A fitted model's guesses.

Sr2SnO4 (Pbca), (100) surface / an ML model of the study of adsorption in HSE06 (starting from r2SCAN's structures) / HSE06 adsorption energy of F: 0.42 eV
Pd2InAl (Fm-3m), (331) surface / an ML model of the study of adsorption in HSE06 (starting from r2SCAN's structures) / OH adsorption energy (HSE06): -0.57 eV
(100)-oriented RhIrSi surface (Pnma) / ML-DFT (r2SCAN) / Cl adsorption energy (r2SCAN): -1.27 eV
K2Cd3GeAs4 (P-3m1), (0001) surface / ML-DFT (r2SCAN) / H adsorption energy (r2SCAN): 0.48 eV
(201)-oriented Ta3Ru5Sn2 surface (P4/mbm) / ML-DFT (r2SCAN) / F adsorption energy (r2SCAN): -2.02 eV
(001)-oriented Co2Pd4As3 surface (Amm2) / an ML model of the study of adsorption in HSE06 (starting from r2SCAN's structures) / HSE06 adsorption energy of S: -0.72 eV
HfTiAs2 (P-3m1), (10-12) surface / an ML model of the study of adsorption in HSE06 (starting from r2SCAN's structures) / HSE06 adsorption energy of H: -0.78 eV
(101)-oriented ErCoGa surface (Pnma) / an ML model of the study of adsorption in HSE06+D4 (starting from r2SCAN's structures) / HSE06+D4 adsorption energy of oxygen: -2.13 eV
(100)-oriented niobium diselenide surface (C2/m) / an ML model of the study of adsorption in HSE06 (starting from r2SCAN's structures) / HSE06 adsorption energy of H: 0.32 eV
(10-10)-oriented Sc2CAu surface (P63/mmc) / ML-RPBE / hydrogen adsorption energy calculated with the RPBE functional: -0.67 eV
(110)-oriented ZrSn2O6 surface (P42/mnm) / ML-BEEF-vdW, on RPBE's structures / ΔE_CO* (BEEF-vdW): -0.60 eV
TbCu2Ge (Pmma), (012) surface / ML-RPBE / RPBE adsorption energy of CH3: 0.58 eV
(01-12)-oriented AsNd3O6 surface (R-3) / ML-DFT (r2SCAN) / H adsorption energy (r2SCAN): 0.21 eV
Hf2TiP3 (I4/mmm), (114) surface / ML-RPBE / oxygen adsorption energy calculated with the RPBE functional: -1.05 eV
(103)-oriented Y2AuIn surface (P4/mmm) / an ML model of the study of adsorption in HSE06 (starting from r2SCAN's structures) / H2O adsorption energy (HSE06): -0.90 eV
(010)-oriented Hf2MoAl3 surface (Cmcm) / an ML model of the study of adsorption in HSE06+D4 (starting from r2SCAN+rVV10's structures) / HSE06+D4 adsorption energy of oxygen: -2.42 eV
(111)-oriented Ta6C5 surface (Cmmm) / ML-RPBE / nitrogen adsorption energy calculated with the RPBE functional: -1.50 eV
(010)-oriented Lu7ZrSb7Se22S surface (Cmmm) / ML-DFT (r2SCAN) / H adsorption energy (r2SCAN): 0.52 eV
(10-10)-oriented Fe3Rh surface (P63/mmc) / ML-BEEF-vdW, on RPBE's structures / BEEF-vdW oxygen adsorption energy E_ads: -0.59 eV
(110)-oriented TiZn surface (Pm-3m) / ML-RPBE / carbon adsorption energy calculated with the RPBE functional: 0.78 eV
(010)-oriented CuAu5 surface (Cmmm) / ML-RPBE / hydrogen adsorption energy calculated with the RPBE functional: 0.32 eV
Ti28S12Si2N21 (P-3), (0001) surface / an ML model of the study of adsorption in HSE06 (starting from r2SCAN+rVV10's structures) / HSE06 adsorption energy of H: -0.61 eV
(110)-oriented CaGe7N10 surface (Cc) / ML-RPBE / hydrogen adsorption energy calculated with the RPBE functional: -0.85 eV
(001)-oriented HfAgH surface (P4/nmm) / ML-RPBE / hydrogen adsorption energy calculated with the RPBE functional: 0.02 eV
(010)-oriented Hg2SnGeN4 surface (Pmn21) / an ML model of the study of adsorption in HSE06 (starting from r2SCAN+rVV10's structures) / HSE06 adsorption energy of S: 0.00 eV
(211)-oriented Cr5Y2 surface (Im-3m) / an ML model of the study of adsorption in HSE06 (starting from r2SCAN's structures) / HSE06 adsorption energy of H: -1.03 eV
(010)-oriented Co6TeO8 surface (P-1) / ML-RPBE / hydrogen adsorption energy calculated with the RPBE functional: -0.25 eV
(100)-oriented VZn3 surface (Pm-3m) / an ML model of the study of adsorption in HSE06 (starting from r2SCAN+rVV10's structures) / CO adsorption energy (HSE06): -1.96 eV
CdPa2O6 (P-31m), (2-1-11) surface / an ML model of the study of adsorption in HSE06+D4 (starting from r2SCAN's structures) / energy of adsorption of H2O from the D4-corrected HSE06 hybrid functional: -0.90 eV
(20-1)-oriented Ni5B2 surface (C2/c) / ML-RPBE / hydrogen adsorption energy calculated with the RPBE functional: -0.50 eV
(110)-oriented Pt5Sn surface (C2/m) / an ML model of the study of adsorption in HSE06 (starting from r2SCAN's structures) / HSE06 adsorption energy of S: -1.40 eV
(100)-oriented NiIn5O8 surface (F-43m) / an ML model of the study of adsorption in HSE06 (starting from r2SCAN's structures) / HSE06 adsorption energy of F: 0.15 eV